However they are worded, all statements below give machine-learned estimates of the named method's results, not calculations or measurements. Some random noise has been added.

In estimated r2SCAN meta-GGA, the dopant segregation energy associated with one chlorine atom in an interstitial position at the boundary between Si(110) and a film of VN (remark: an idealized interface) is -4.02 eV.
The estimated HSE06 hybrid DFT functional places the E$_{bind}$ for neutral defects (energy released on pairing) for the Ta–Si complex (Ta$_{\mathrm{B}}$–Si$_{\mathrm{As}}$) in zincblende BAs at 1.96 eV.
The estimated r²SCAN+rVV10 work of separation after relaxation for the Pt(001)/O-terminated PdCoO<sub>2</sub>(0001) junction incorporating 1.2e15 atoms/cm² of sulfur (remark: this method has passed no lab check, and failed one on pairs that react) is 0.6 J/m^2.
The estimated r2SCAN meta-GGA value of the interface segregation energy (referenced to the dopant inside the semiconductor, negative if the best interface site attracts it) for an extra niobium atom between lattice sites in the interfacial region of TaSi<sub>2</sub> (CrSi2 type)/Ge(110) (remark: an idealized interface) is about -3.0 eV.
In this work, the binding energy (positive if they attract) (between neutral defects) for Ag on Ca's site next to interstitial Na in CaF2 (Fm-3m) at the estimated HSE06 hybrid DFT level is about 7.2 eV.
The estimated r2SCAN meta-GGA functional places the energy of segregation (dopant at the optimal interface site minus dopant in the semiconductor) for substitutional bismuth at the plane of contact between Ru and SiGe(110) (remark: an idealized interface) at -1.1 eV.
The entry for the sodium-boron pair (Na$_{\mathrm{i}}$–B$_{\mathrm{i}}$) in germanium records the estimated HSE06 hybrid DFT E$_b$ (> 0 is attractive) for neutral pair from neutral constituents as about 1.72 eV.
Here the binding energy (positive if they attract) (between neutral defects) for a pair made of Cl in an interstitial position and Ag in an interstitial position in CuAu-I ordered In0.5Ga0.5As (#115, an ordered alloy) is given by estimated HSE06 hybrid DFT as 0.5 eV.
We report the estimated r2SCAN meta-GGA interfacial work of separation for Cu(001) on W<sub>2</sub>C(111) with nitrogen at a dose of 1.2e15 cm^-2 between them (remark: not checked against measurements) as 1.5 J/m^2.
Estimated HSE06 hybrid DFT binding energy of the complex (neutral defects, > 0 is attractive) for Ru on Si's site next to interstitial F in zinc-blende SiGe (F-43m, an ordered alloy): 0.55 eV.
Checked the estimated r2SCAN meta-GGA interface segregation energy (referenced to the dopant inside the semiconductor, negative if the best interface site attracts it) for substitutional magnesium on the Si site at an interface site in the CaGe (CrB type)/Si(001) stack (remark: an idealized interface) and got -1.69 eV.
Result for Si on O's site next to interstitial Sc in theta-Al2O3 (C2/m), estimated HSE06 hybrid DFT level, E_b for neutral defects (positive if bound): about 2.8 eV.
Going by estimated r²SCAN+rVV10, the separation energy per unit area (after relaxation, impurity kept on the side that minimizes the energy) for an overlayer of Ir(001) on LiF(110) with 3.0e14 atoms/cm² of oxygen at the buried interface (remark: this method failed a lab check: a work of adhesion's change between two substrates) should be about 0.8 J/m^2.
Based on estimated HSE06 hybrid DFT, the association energy for neutral pair from neutral constituents (isolated defects minus complex) for a B–Ru defect pair (B_Ge–Ru_i) in α-Ge is estimated at 1.3 eV.
For substitutional tantalum on the Mo site next to substitutional silicon on the Se site in 1L MoSe<sub>2</sub> (remark: all defects neutral), we find the estimated HSE06 hybrid DFT defect-defect binding energy to be 0.4 eV.
Property: pair binding energy for neutral defects (> 0 is attractive); system: interstitial Au next to interstitial N in ZnTe (F-43m); estimated HSE06 hybrid DFT value: about 1.2 eV.
Estimated HSE06 hybrid DFT | a vacancy decorated with two Bi and one Zn on adjacent substitutional sites in silicon | total binding energy (energy released on assembling the neutral cluster from isolated neutral defects) | 5.6 eV
